{"compound": "IrCo₃(10-11) surface", "space_group": "No. 194", "method": "ML-DFT (r2SCAN)", "surface energy σ [J/m2]": 2.49}
{"compound": "TiIr3O6", "space_group": "R-3", "method": "ML-r2SCAN+U", "static εr": 26.0}
{"compound": "rhombohedral Bi₂GeTe₄(0001)/tetragonal CuGaS₂(110) heterojunction", "method": "ML-r2SCAN+rVV10 with HSE06 band edges", "barrier height for holes going from the film to the substrate [eV]": 0.22}
{"compound": "1L-HfSe₂/Ta(110)", "method": "ML-r2SCAN+rVV10", "ideal work of separation (unrelaxed) [J/m2]": 1.86}
{"compound": "InAlAs (In fraction 0.75)/In₀.₄₃₇₅Ga₀.₅₆₂₅As₀.₃₁₂₅Sb₀.₆₈₇₅ interface on a (001) In₀.₇₅Al₀.₂₅As substrate", "method": "ML-HSE06 with spin–orbit coupling", "remark": "this method failed a lab check", "barrier height for electrons going from the first layer to the second layer [eV]": 0.22}
{"compound": "SiPN₃", "space_group": "No. 9", "system": "missing nitrogen atom (v_N)", "method": "ML-r2SCAN with HSE06 band edges", "remark": "further charges may be stable", "donor level (1+/0) above Ev [eV]": 2.49}
{"compound": "melt-quenched amorphous (ZrO₂)₀.₆₅(SiO₂)₀.₂₄(HfO₂)₀.₁₁", "method": "ML-DFT (r2SCAN)", "remark": "a learned potential made the glass", "total dielectric constant (electronic + ionic)": 17.1}
{"compound": "Cu₆Zn₃Sn₃Se₄S₈", "space_group": "No. 8", "system": "substitutional magnesium on the copper site (Mg_Cu)", "method": "an ML model of the study of a defect (r2SCAN, against HSE06's band edges)", "remark": "further charges may be stable", "defect formation energy at mid-gap under the most favorable growth conditions [eV]": 0.51}